Estimated by a model fitted to DFT

crystal, functional, remark, result
hexagonal NbSe2(0001)/cubic Rb2SnCl6(111) interface, estimated r²SCAN+rVV10, this method failed a lab check: work of separation, work of separation per unit area 0.27 J m⁻²
Im-3m Li(110) on P63/mmc NiAs(10-11), estimated r²SCAN+rVV10, -, work of separation per unit area 2.19 J m⁻²
tetragonal CuAu(110)/orthorhombic YGe(001) interface, estimated r²SCAN+rVV10, -, work of separation per unit area 2.48 J m⁻²
R-3m Pt3Te4(0001) on R32 Ga7Te10(01-12), estimated r²SCAN+rVV10, this method failed a lab check: work of separation, work of separation per unit area 0.39 J m⁻²
trigonal PtSe2(0001)/fcc Pd(111) interface, estimated r²SCAN+rVV10, -, work of separation per unit area 1.79 J m⁻²
tetragonal Sr2TiO4(110)/tetragonal SrMoO4(101) interface, estimated r²SCAN+rVV10, -, work of separation per unit area 1.06 J m⁻²
Ni(001)/orthorhombic perovskite-structured LaGaO3(010), estimated r²SCAN+rVV10, this method failed a lab check: a work of adhesion's change between two substrates, interface separation energy 2.42 J m⁻²
tetragonal TaP(001)/tetragonal InGaAs2(001) [zincblende (100)] interface, estimated r²SCAN+rVV10, this method failed a lab check: work of separation, work of separation per unit area 3.08 J m⁻²
orthorhombic Ag3Sn(001)/hexagonal TlInS2(10-10) interface, estimated r²SCAN+rVV10, this method failed a lab check: work of separation, work of separation per unit area 0.55 J m⁻²
hexagonal Ta3AlC2(0001)/CsCl-type TmTl(100) interface, estimated r²SCAN+rVV10, -, work of separation per unit area 3.42 J m⁻²
cubic YZn(100)/CsCl-type ThTe(111) interface, estimated r²SCAN+rVV10, -, work of separation per unit area 2.15 J m⁻²
fcc Cu(111)/monoclinic Ti8Se3(001) interface, estimated r²SCAN+rVV10, -, work of separation per unit area 2.79 J m⁻²
hexagonal Mg(0001)/tetragonal ZnF2(101) interface, estimated r²SCAN+rVV10, this method failed a lab check: work of separation, work of separation per unit area 1.91 J m⁻²
cubic YIr2(111)/rosiaite-type PbSb2O6(11-20) interface, estimated r²SCAN+rVV10, this method failed a lab check: work of separation, work of separation per unit area 3.67 J m⁻²
orthorhombic Cr3C2(100)/hexagonal Ta2GaC(0001) interface, estimated r²SCAN+rVV10, -, work of separation per unit area 5.44 J m⁻²
cubic LaCd(111)/cubic ZrIr3(110) interface, estimated r²SCAN+rVV10, -, work of separation per unit area 3.96 J m⁻²